Machine-learning estimates, not calculations

monoclinic HfO2 in P21/c, complex of molybdenum replacing a hafnium atom and tungsten on the hafnium site
functional: ML-estimated HSE06
neutral-state association energy: 0.05 eV

tetragonal GeO2, complex of Ba at a Ge site and Mg on the Ge site
functional: estimated HSE06
Fermi-level-dependent binding energy at mid-gap: 0.34 eV

alpha-quartz SiO2, interstitial Cr atom as a nearest neighbour of a vacancy on the O sublattice
functional: ML-predicted HSE06
remark: shallow levels aren't counted
transition level above valence band (0/-1): 7.1 eV

3C-SiC, Sc atom occupying a Si site beside Be in place of one Si atom
functional: ML-estimated HSE06
complex binding energy for total charge -2: -0.04 eV

In2O3 in Ia-3, Ag_i [+2], bixbyite
functional: ML-r2SCAN
hopping barrier for long-range diffusion: 0.88 eV

wurtzite GaN, substitutional Zn on the Ga site adjacent to Ag on the Ga sublattice
functional: ML-estimated HSE06
energy released by the reaction Ag_Ga(+1) + Zn_Ga(0) → Ag_Ga–Zn_Ga(+1): 0.49 eV

diamond cubic Si in Fd-3m, Ta on Si's site next to interstitial Si
functional: ML-predicted HSE06
neutral-state association energy: 1.4 eV

w-AlN, single Ba atom replacing Al with the Na-on-Al substitution as its nearest neighbour
functional: ML-predicted HSE06
remark: shallow levels aren't counted
ε(+2/+1) above the valence band maximum: 0.16 eV

beta-Ga2O3 in C2/m, complex of a Mo_Ga substitution and a Mn_i interstitial
functional: ML-HSE06
remark: shallow levels aren't counted
+1/0 transition level relative to the CBM (downward): 0.72 eV

alpha-Al2O3 in R-3c, beryllium atom occupying an aluminum site next to selenium substituting for oxygen
functional: estimated HSE06
remark: shallow levels aren't counted
transition level above valence band (+1/0): 2.02 eV

β-Si3N4, interstitial Be next to interstitial Mn
functional: ML-predicted HSE06
remark: shallow levels aren't counted
0/-1 ionization level above the VBM: 4.85 eV

m-ZrO2, Si_Zr substitutional defect and one Ni atom in an interstitial position on neighbouring sites
functional: ML-estimated HSE06
binding energy (positive if they attract) (Si_Zr(0) + Ni_i(+2) → Si_Zr–Ni_i(+2)): 1.13 eV

rutile (TiO2), In_Ti-La_Ti pair
functional: ML-HSE06
pair binding energy at total charge 0: 0.38 eV

bcc W, W-site F with an adjacent W vacancy
functional: ML-estimated r2SCAN
long-range migration barrier: 1.51 eV

LiTaO3, interstitial Ca, q = +2, rhombohedral
functional: estimated HSE06
activation energy for migration: 2.05 eV

hafnon, HfSiO4, S on O's site next to interstitial H
functional: ML-HSE06
remark: shallow levels aren't counted
position of the +5/+3 level above the VBM: 0.48 eV

sinoite (Si2N2O), nearest-neighbour configuration of S substituting for N and the Si vacancy
functional: ML-estimated HSE06
remark: shallow levels aren't counted
thermodynamic charge transition level (0/-1) from the valence band: 2.57 eV

zinc-blende AlAs in F-43m, complex of a Cl atom occupying an As site and a Co interstitial
functional: ML-estimated HSE06
association energy for Cl_As(0) + Co_i(+1) → Cl_As–Co_i(+1): 0.46 eV